Machine-learning estimates (not simulated directly).

| Formula | Symmetry | System | Functional | Remark | Result |
|---|---|---|---|---|---|
| SrMgSbF | P4/nmm, no. 129 | nitrogen at the fluorine position (NF) | ML-r2SCAN with HSE06 band edges | further charges may be stable | acceptor level (0/−1) above E_v 0.42 eV |
| Ta2MoC2 | P4/m | (130) surface | ML-GGA-PBEsol | - | specific surface energy 2.34 J/m2 |
| Ra5Sb2O2 | P4/mmm, no. 123 | - | ML-r2SCAN0 | - | high-frequency dielectric constant 6.55 |
| Sr(111) on TiSi2(111) (C54 structure) | - | - | ML-r2SCAN+rVV10 | this method failed a lab check | interfacial work of separation 1.79 J/m2 |
| CdAl2SiAs4 | P-42m, no. 111 | carbon at the arsenic position (CAs) | ML-r2SCAN+rVV10 with HSE06 band edges | further charges may be stable | acceptor level (0/−1) above E_v 0.05 eV |
| CdPbC6N10O10 | C2/c, no. 15 | missing oxygen atom (VO) | ML-HSE | further charges may be stable | donor level (+1/0) above E_v 1.03 eV |
| MgMo6O8 | P-1 | (10-2) surface | ML-r²SCAN | - | vacuum work function 3.98 eV |
| Tl2PtCl6(111)/Sr3SiO5(101) heterointerface | - | - | ML-r2SCAN+rVV10 with HSE06 band edges | - | VBM of the film relative to the substrate -0.84 eV |
| P21/m MoTe2(001) on P-3m1 Ba5Ta4O15(0001) | - | - | ML-r2SCAN+rVV10 with HSE06 band edges | this method failed a lab check | Schottky barrier height for electrons 2.89 eV |
| MgNaRuIrSbO8 | P212121, no. 19 | (100)-oriented surface | ML-r²SCAN | - | specific surface energy 1.22 J/m2 |
| amorphous Si46Mg33Ta21 oxynitride with 23% N | - | - | ML-HSE | a learned potential made the glass | predicted electronic band gap taking tail states into account 3.98 eV |
| SrAg2SiSe4 | I222, no. 23 | (010)-oriented surface, from the bulk band edges | ML-HSE | - | valence band maximum below the vacuum level 4.86 eV |
| Ga4Te5 | C2/m, no. 12 | - | ML-r2SCAN+rVV10 | - | shear modulus 14.5 GPa |
| CsY2CuS4 | Cmcm | (010) surface | ML-r²SCAN | - | specific surface energy 0.42 J/m2 |
| TiN(110) contact to ML SnS | - | - | ML-r2SCAN+rVV10 with HSE06 band edges | this method failed a lab check | Schottky barrier height for electrons 1.05 eV |
| PtGeSe | Pmn21 | neutral Pt vacancy, Pt-rich | ML-r2SCAN+rVV10 | - | ΔE_f 3.69 eV |